# Output of a DFT surrogate for known or invented materials

* rhombohedral Pb$_{4}$OI$_{2}$ (R$\bar{3}$m): ML-r2SCAN+rVV10 reflectance (dip in reflectance) 34.1 %
* orthorhombic GaLa$_{3}$O$_{6}$ (Cmc2$_{1}$): ML-r2SCAN+rVV10 cohesive energy 6.67 eV/atom
* a-Fe-Ti-B (41 at.% Ti and 17 at.% B, balance Fe): ML-r2SCAN meta-GGA (remark: a learned potential made the glass) mean bond length 2.620 Å
* monoclinic Y$_{9}$Al$_{12}$PPt$_{4}$Au$_{17}$ (Cm): ML-r2SCAN meta-GGA hydrostatic bulk modulus 121 GPa
* triclinic IrAg$_{2}$CsCl$_{8}$ (P$\bar{1}$): ML-r2SCAN+rVV10 formation energy with spin-orbit coupling -0.93 eV/atom
* monoclinic Ga$_{2}$IrHf$_{8}$ (C2/m): ML-r2SCAN meta-GGA spin polarisation at Fermi level 2 %
* tetragonal SnZnAg$_{2}$Te$_{4}$ (I$\bar{4}$), Al replacing Zn ($\mathrm{Al_{Zn}}$), at the chemical potential limit most favorable to the defect: ML-r2SCAN+rVV10 with HSE06 band edges (remark: further charges may be stable) formation energy with Fermi level at valence band top (charge 0) 0.78 eV
* orthorhombic manganese sulfate (Cmcm): ML-r2SCAN+U widest phonon gap 304 cm-1